ML-r2SCAN+rVV10 predicts that C and S on each other's sites in V3CS2 (R-3m) (charge: 0) has a defect formation energy E_form of a closely spaced antisite pair of 2.51 eV.

ML-r2SCAN meta-GGA gives a pair of Mg_Bi and Bi_Mg antisite defects in Bi7Mg12Sb (No. 148) (charge: 0) a defect formation energy E_form of a closely spaced antisite pair of 2.56 eV.

ML-r2SCAN meta-GGA gives a pair of Se_Cs and Cs_Se antisite defects in CsO3SeTl (No. 164) (charge: 0) a defect formation energy E_form of a closely spaced antisite pair of 3.53 eV.

ML-r2SCAN meta-GGA gives a pair of Rh_La and La_Rh antisite defects in La4Rh2Zn5 (No. 10) (charge: 0) a defect formation energy E_form of a closely spaced antisite pair of 2.72 eV.

ML-r2SCAN meta-GGA predicts that a pair of P_Mg and Mg_P antisite defects in Be2MgO8P2 (No. 165) (charge: 0) has a defect formation energy E_form of a closely spaced antisite pair of 6.50 eV.

ML-r2SCAN meta-GGA gives a pair of Mo_Bi and Bi_Mo antisite defects in BiMo2 (No. 227) (charge: 0) a defect formation energy E_form of a closely spaced antisite pair of 2.78 eV.

ML-r2SCAN meta-GGA gives a pair of Fe_Co and Co_Fe antisite defects in Co3Fe (No. 164) (charge: 0) a defect formation energy E_form of a closely spaced antisite pair of 0.13 eV.

ML-r2SCAN meta-GGA gives a pair of Rh_Hf and Hf_Rh antisite defects in HfRh3 (No. 194) (charge: 0) a defect formation energy E_form of a closely spaced antisite pair of 2.38 eV.

ML-r2SCAN meta-GGA gives a pair of Al_Cd and Cd_Al antisite defects in Al2C5Cd2Ta2V6 (No. 166) (charge: 0) a defect formation energy E_form of a closely spaced antisite pair of 0.32 eV.

ML-r2SCAN+rVV10 gives a pair of Si_K and K_Si antisite defects in K2MgS4Si (No. 121) (charge: 0) a defect formation energy E_form of a closely spaced antisite pair of 4.62 eV.

ML-r2SCAN+rVV10 predicts that a pair of K_Sn and Sn_K antisite defects in K8Sb4Sn (No. 227) (charge: 0) has a defect formation energy E_form of a closely spaced antisite pair of 2.05 eV.

ML-r2SCAN+U gives Mn and Te on each other's sites in MnTe2S5 (Pbcn) (charge: 0) a defect formation energy E_form of a closely spaced antisite pair of 0.99 eV.

ML-r2SCAN meta-GGA gives a pair of Cr_Ge and Ge_Cr antisite defects in CrGe3Y (No. 194) (charge: 0) a defect formation energy E_form of a closely spaced antisite pair of 2.45 eV.

ML-r2SCAN meta-GGA predicts that S and Nb on each other's sites in Nb21P3S4 (P-42m) (charge: 0) has a defect formation energy E_form of a closely spaced antisite pair of 1.75 eV.

ML-r2SCAN meta-GGA gives a pair of Se_Zn and Zn_Se antisite defects in O7Se2ZnZr (No. 40) (charge: 0) a defect formation energy E_form of a closely spaced antisite pair of 2.59 eV.

ML-r2SCAN meta-GGA gives a pair of Cu_W and W_Cu antisite defects in Cu3O6W (No. 205) (charge: 0) a defect formation energy E_form of a closely spaced antisite pair of 3.49 eV.

ML-r2SCAN meta-GGA predicts that C and Zr on each other's sites in ZrC (P-6m2) (charge: 0) has a defect formation energy E_form of a closely spaced antisite pair of 13.14 eV.

ML-r2SCAN meta-GGA predicts that a pair of Mg_Cu and Cu_Mg antisite defects in CuMgO10Zr4 (No. 130) (charge: 0) has a defect formation energy E_form of a closely spaced antisite pair of 0.34 eV.

ML-r2SCAN meta-GGA gives a pair of Ir_Si and Si_Ir antisite defects in Ca6Cu4Ir6Si3 (No. 107) (charge: 0) a defect formation energy E_form of a closely spaced antisite pair of 2.23 eV.

ML-r2SCAN meta-GGA gives a pair of Mo_Zr and Zr_Mo antisite defects in Ba12Mo2Nb15O45Zr4 (No. 99) (charge: 0) a defect formation energy E_form of a closely spaced antisite pair of 0.04 eV.

ML-r2SCAN meta-GGA gives a pair of Be_Y and Y_Be antisite defects in Be2O4Y (No. 15) (charge: 0) a defect formation energy E_form of a closely spaced antisite pair of 4.25 eV.

ML-r2SCAN meta-GGA predicts that Mg and Rh on each other's sites in RhMg2 (Fm-3m) (charge: 0) has a defect formation energy E_form of a closely spaced antisite pair of 1.97 eV.

ML-r2SCAN meta-GGA predicts that a pair of Cr_Ge and Ge_Cr antisite defects in Cr3GeN (No. 113) (charge: 0) has a defect formation energy E_form of a closely spaced antisite pair of 3.04 eV.

ML-r2SCAN meta-GGA gives a pair of Hg_Mg and Mg_Hg antisite defects in HgMgP4Si2 (No. 82) (charge: 0) a defect formation energy E_form of a closely spaced antisite pair of 0.08 eV.